double-layer Ni₂BiSe₂ / ML-r2SCAN+rVV10 (remark: this method failed a lab check) / ideal work of separation: 0.483 J/m^2
double-layer GePHO₃ / ML-r2SCAN+rVV10 (remark: this method failed a lab check) / ideal work of separation: 0.261 J/m^2
double-layer Pt₅P₂Te₄ / ML-r2SCAN+rVV10 (remark: this method failed a lab check) / ideal work of separation: 0.503 J/m^2
bilayer V2GeSe7 / ML-r2SCAN+rVV10 (remark: this method failed a lab check) / ideal work of separation: 0.316 J/m^2
double-layer NbIrTe₄ / ML-r2SCAN+rVV10 (remark: this method failed a lab check) / ideal work of separation: 0.364 J/m^2
double-layer CuInP₂Se₆ / ML-r2SCAN+rVV10 (remark: this method failed a lab check) / ideal work of separation: 0.277 J/m^2
double-layer IrPtTe₄ / ML-r2SCAN+rVV10 (remark: this method failed a lab check) / ideal work of separation: 0.694 J/m^2
bilayer NbFeTe3 / ML-r2SCAN+rVV10 (remark: this method failed a lab check) / ideal work of separation: 0.336 J/m^2
double-layer InAs₂S₄ / ML-r2SCAN+rVV10 (remark: this method failed a lab check) / ideal work of separation: 0.300 J/m^2
double-layer TaCo₂Te₂ / ML-r2SCAN+rVV10 (remark: this method failed a lab check) / ideal work of separation: 0.378 J/m^2
double-layer Ni(OH)₂ / ML-r2SCAN+rVV10 (remark: this method failed a lab check) / ideal work of separation: 0.643 J/m^2
double-layer CrOBr / ML-r2SCAN+rVV10 (remark: this method failed a lab check) / ideal work of separation: 0.251 J/m^2
bilayer AuSe / ML-r2SCAN+rVV10 (remark: this method failed a lab check) / ideal work of separation: 0.400 J/m^2
double-layer NbAsS₃ / ML-r2SCAN+rVV10 (remark: this method failed a lab check) / ideal work of separation: 0.303 J/m^2
double-layer InSiS₃ / ML-r2SCAN+rVV10 (remark: this method failed a lab check) / ideal work of separation: 0.242 J/m^2
double-layer MgFe₂Se₄ / ML-r2SCAN+rVV10 (remark: this method failed a lab check) / ideal work of separation: 0.318 J/m^2
double-layer HgC₄O₄F(H₂O)₂ / ML-r2SCAN+rVV10 (remark: this method failed a lab check) / ideal work of separation: 0.432 J/m^2
double-layer Ta₂Ni₃S₅ / ML-r2SCAN+rVV10 (remark: this method failed a lab check) / ideal work of separation: 0.365 J/m^2
bilayer Ta2MoS6 / ML-r2SCAN+rVV10 (remark: this method failed a lab check) / ideal work of separation: 0.368 J/m^2
bilayer ZrTe3 / ML-r2SCAN+rVV10 (remark: this method failed a lab check) / ideal work of separation: 0.376 J/m^2
bilayer TiOBr / ML-r2SCAN+rVV10 (remark: this method failed a lab check) / ideal work of separation: 0.232 J/m^2
double-layer AuAgBr₄ / ML-r2SCAN+rVV10 (remark: this method failed a lab check) / ideal work of separation: 0.246 J/m^2
double-layer Ni₂Al₂S₅ / ML-r2SCAN+rVV10 (remark: this method failed a lab check) / ideal work of separation: 0.297 J/m^2